Estimated by a model fitted to DFT

- α-quartz SiO2, complex of substitutional Be on the Si sublattice and F substituting for O: ML-predicted HSE06 binding energy for all-neutral constituents 6.35 eV